# Machine-learning estimates for known or invented materials

Calculations on substitutional aluminum on the zinc site in CaZn₂As₂ (P3̄m1) (growth conditions giving the lowest defect formation energy) with ML-r2SCAN with HSE06 band edges (remark: further charges may be stable) yield a defect formation energy at mid-gap of 0.4 eV.
With ML-r2SCAN, quasi-harmonic to first order, we obtain for Pt₂AgIn₄ (R3̄m) a direction-averaged linear expansion coefficient αL(300 K) computed with the r2SCAN functional of 13 10⁻⁶/K.
Calculations on ScTi₄N₄ (C2/m) with ML-PBEsol yield a formation energy per atom of -1.8 eV atom⁻¹.
Calculations on MgS/In0.5625Al0.4375P on In0.8125Ga0.1875P(110) with ML-HSE06 with spin–orbit coupling (remark: this method failed a lab check) yield an electron barrier from the first layer into the second layer of -0.3 eV.
With ML-r2SCAN with HSE06 band edges, we obtain for the O-terminated diamond(001)/PtSn₄ interface (remark: this method failed a lab check) an electron Schottky barrier of 3.4 eV.
Calculations on the SrGeO₃/LaAl₀.₂₅Sc₀.₇₅O₃ heterojunction on a (001) KTaO₃ substrate with an ML model of a dielectric-dependent hybrid with spin–orbit coupling (remark: this method failed a lab check) yield an electron barrier from the first layer into the second layer of 3.9 eV.
Calculations on Ti₃Nb₂Au (C2) with ML-PBEsol yield a bulk resistivity at room temperature of 86 μΩ·cm.
Calculations on In0.25Ga0.75As0.4375P0.5625/GaAs0.6875Sb0.3125 on GaAs(001) with ML-HSE06 with spin–orbit coupling (remark: this method failed a lab check) yield an electron barrier from the first layer into the second layer of 0.0 eV.
With ML-r2SCAN, we obtain for Ta₃₂Zr₆₈ metallic glass (remark: a learned potential made the glass) a ΔEf of 0.2 eV atom⁻¹.
With ML-HSE06, we obtain for the (05-54) surface of Ba3GdInSe6 (R-3c) (from the bulk band edges) an ionisation energy of 5.4 eV.
With ML-r2SCAN, we obtain for the GaP(001)/CaSi interface an interface energy per unit area of -0.3 J/m^2.
Calculations on the Zn(0001)/ScN(001) interface with ML-r2SCAN+rVV10 with HSE06 band edges yield an electron Schottky barrier of -0.2 eV.
With ML-r2SCAN+rVV10, we obtain for tetragonal TaP(001) on trigonal MgCl₂(0001) (remark: this method failed a lab check) a work of separation of 0.4 J/m^2.
With ML-r2SCAN with HSE06 band edges, we obtain for the AlGaN₂(0001̄)/YGe interface (remark: this method failed a lab check) an electron Schottky barrier of 1.8 eV.
With ML-r2SCAN, we obtain for BaPd(SO₄)₂ (C2/m) an average LTC at 300 K excluding isotope scattering, from r2SCAN Boltzmann transport calculations of 1.2 W m⁻¹ K⁻¹.
With ML-r2SCAN, we obtain for Hf₃Ta₂B₂N₂ (Pc) a bulk resistivity at room temperature of 23 μΩ·cm.